# Machine-learning estimates for possibly hypothetical materials

ML-r2SCAN+rVV10 run on Te(10-10) on top of Pt(111) (remark: this method failed a lab check) finished: work of separation = 2.02 J/m²
ML-r2SCAN run on crystalline HfTiN2 on amorphous Al2O3 with 4.5 O/nm² between them (remark: a learned potential made the glass; this method failed a lab check) finished: effective work function = 4.87 eV
ML-r2SCAN+rVV10 run on Ba2AgAl4P3 in P-4m2 finished: predicted band gap = 0.00 eV
ML-PBEsol run on CrZr8 in R-3m, (01-12) surface finished: work function = 3.55 eV
ML-r2SCAN run on BSi₃Ti₅(0001) surface in P6₃/mcm, no. 193 finished: work function = 3.29 eV
ML-RPBE run on lithium samarium germanide (LiSmGe) in P-62m, no. 189, (11-21) facet finished: adsorption energy of H by RPBE = -0.66 eV
ML-r2SCAN+rVV10 run on amorphous In14Ag24S62 (remark: a learned potential made the glass) finished: density = 4.73 g/cm³
an ML model of a dielectric-dependent hybrid + SOC run on LaAl0.75Sc0.25O3/CaZr0.25Sn0.75O3 on LaGaO3(001) (remark: this method failed a lab check) finished: electron barrier from the first layer into the second = -0.78 eV